Surrogate-model predictions

ML-predicted r2SCAN+rVV10 run on Fm-3m Cu(111) on I41/amd Mo2N(001) finished: separation work = 3.03 J m⁻²
ML-predicted r2SCAN+rVV10 run on TaSb2(10-1)/BaAg2(011) junction finished: separation work = 1.21 J m⁻²
ML-predicted r2SCAN+rVV10 run on V3Ge(100)/MnF2(110) junction (remark: this method failed a lab check: work of separation) finished: separation work = 1.79 J m⁻²
ML-predicted r2SCAN+rVV10 run on BaMg2Bi2(0001)/SnF4(001) junction finished: separation work = 0.82 J m⁻²
ML-predicted r2SCAN+rVV10 run on RbLuO2(10-14)/BeSe(110) junction finished: separation work = 0.45 J m⁻²
ML-predicted r2SCAN+rVV10 run on Cmc21 Cs2S3(010) on I4/mmm Sr2TiO4(001) finished: separation work = 0.38 J m⁻²
ML-predicted r2SCAN+rVV10 run on ZrNi3(0001)/Sr2TiO4(001) junction (remark: this method failed a lab check: work of separation) finished: separation work = 1.35 J m⁻²
ML-predicted r2SCAN+rVV10 run on NbAs2(001)/Ca2ZnN2(001) junction (remark: this method failed a lab check: work of separation) finished: separation work = 1.51 J m⁻²
ML-predicted r2SCAN+rVV10 run on TiN(100)/ScGe2(001) junction finished: separation work = 1.34 J m⁻²
ML-predicted r2SCAN+rVV10 run on TaN(10-11) [P-62m]/MgSiN2(010) junction (remark: this method failed a lab check: work of separation) finished: separation work = 2.24 J m⁻²
ML-predicted r2SCAN+rVV10 run on MgPdF6(01-12)/cubic C(110) junction finished: separation work = 1.4 J m⁻²
ML-predicted r2SCAN+rVV10 run on Cmcm BaPd(010) on F-43m BeSe(100) (remark: this method failed a lab check: work of separation) finished: separation work = 1.3 J m⁻²